Surrogate-model predictions for known or invented materials (not calculations):

Calculations on IrSn on an InAs (100) substrate with ML-DFT (r2SCAN) yield an interfacial energy of 0.77 J/m². Calculations on Ta3Sn on an AlN (10-10) substrate with ML-DFT (r2SCAN) yield an interfacial energy of 2.23 J/m². With ML-DFT (r2SCAN), we obtain for Pd5In3 on a Si (100) substrate, with segregated Sr an interfacial energy of 0.17 J/m². With ML-DFT (r2SCAN), we obtain for PtBi on an AlN (000-1) substrate an interfacial energy of 2.02 J/m².